Estimates, from a fitted model

ML-estimated band gap [eV]
Sr$_{0.8}$Ca$_{0.2}$H$_2$: 3.8
Gd2MnSnO6: 3.0
NiGa$_2$Se$_4$: 1.2
Ga1.91Al0.09O3: 5.1
VAg(BrO4)2: 2.2
Sn$_{0.7}$Co$_{0.3}$O$_2$: 2.0
Cc GeNb$_2$Cl$_6$: 1.5
Ag$_6$Fe$_3$Ta$_6$C$_6$N$_{16}$: 1.8
CsDyH2C2SeO9: 5.0
NbRbS$_5$Ge: 1.8
Na$_2$Sb$_4$N$_4$O$_{19}$: 3.5
W$_{0.95}$Mo$_{0.05}$O$_3$: 2.7
LuAl$_3$S$_6$: 3.3
Cu$_2$CdGe$_{0.8}$Sn$_{0.2}$SeS$_3$: 1.7
Ga$_{0.89}$Eu$_{0.001}$N$_{1.109}$: 3.0
Rb2LiGaAs2: 1.2
C2/m CrAsSe$_4$: 0.69
AlKC$_{16}$Cl$_{12}$O$_4$F$_{24}$: 3.7
Mg$_2$CsBCl$_2$O$_3$: 7.2
YRbGeS$_4$: 3.2
Zn6Ga6Ag4Hg2Se19: 1.6
Al$_5$Cd$_4$KSe$_{12}$: 2.6
Mo$_{0.48}$W$_{0.52}$S$_{0.62}$Se$_{1.38}$: 1.7
Ca4AlZn2GaAs6: 1.2